Surrogate-model predictions

Formula	Symmetry	System	Method	Result
4H-SiC	-	fluorine–nickel defect pair (F_C–Ni_i)	ML-estimated HSE06	complex binding energy (n-type limit, EF = Ec, energy released on pairing) 2.14 eV
polar orthorhombic HfO2	Pca21	copper–silicon defect pair (Cu_Hf–Si_Hf)	ML-HSE06	complex binding energy (Cu_Hf^- + Si_Hf^0 ⇌ (Cu_Hf–Si_Hf)^-, energy released on pairing) 1.07 eV
zinc-blende SiGe	F-43m	In on Si's site next to a vacancy of Ge, an ordered alloy	ML-predicted HSE06	complex binding energy (In_Si^- + V_Ge^- ⇌ (In_Si–V_Ge)^2-, energy released on pairing) 1.06 eV
GaSb	-	hafnium–chlorine defect pair (Hf_Ga–Cl_i)	ML-predicted HSE06	complex binding energy (Hf_Ga^+ + Cl_i^+ ⇌ (Hf_Ga–Cl_i)^2+, energy released on pairing) 0.06 eV
CdTe	-	lanthanum–nickel defect pair (La_Cd–Ni_i)	ML-HSE06	complex binding energy (La_Cd^+ + Ni_i^0 ⇌ (La_Cd–Ni_i)^+, energy released on pairing) 0.13 eV
InP	-	manganese–vacancy defect pair (Mn_In–V_In)	surrogate HSE06	complex binding energy (Mn_In^0 + V_In^0 ⇌ (Mn_In–V_In)^0, energy released on pairing) 0.32 eV
wurtzite GaN	P63mc	Mn on Ga's site next to interstitial O	ML-estimated HSE06	complex binding energy (neutral defects, energy released on pairing) 0.94 eV
Ge	-	gallium–hydrogen defect pair (Ga_Ge–H_Ge)	ML-estimated HSE06	complex binding energy (neutral defects, energy released on pairing) -0.79 eV
MgO	Fm-3m	P on O's site next to interstitial Be	ML-predicted HSE06	complex binding energy (P_O^- + Be_i^2+ ⇌ (P_O–Be_i)^+, energy released on pairing) 2.01 eV
rutile (TiO2)	-	zinc–titanium defect pair (Zn_Ti–Ti_i)	surrogate HSE06	complex binding energy (Zn_Ti^2- + Ti_i^4+ ⇌ (Zn_Ti–Ti_i)^2+, energy released on pairing) 1.19 eV
cubic CaF2	Fm-3m	phosphorus–lithium defect pair (P_Ca–Li_i)	ML-HSE06	complex binding energy (P_Ca^3+ + Li_i^+ ⇌ (P_Ca–Li_i)^4+, energy released on pairing) -0.42 eV
bixbyite In2O3	Ia-3	S on O's site next to W on In's site	ML-predicted HSE06	complex binding energy (neutral defects, energy released on pairing) -0.03 eV
cubic Sc2O3	Ia-3	I on O's site next to interstitial Co	estimated HSE06	complex binding energy (EF = Ev + Eg/2, energy released on pairing) -0.02 eV
antiferrodistortive SrTiO3	-	iron–potassium defect pair (Fe_Ti–K_i)	estimated HSE06	complex binding energy (EF = Ev + Eg/2, energy released on pairing) 0.13 eV
monoclinic ZrO2	P21/c	boron–scandium defect pair (B_Zr–Sc_Zr)	ML-HSE06	complex binding energy (B_Zr^- + Sc_Zr^- ⇌ (B_Zr–Sc_Zr)^2-, energy released on pairing) 0.01 eV
molybdenite (MoS2)	P63/mmc	zirconium–hydrogen defect pair (Zr_Mo–H_i)	ML-predicted HSE06	complex binding energy (neutral defects, energy released on pairing) 2.04 eV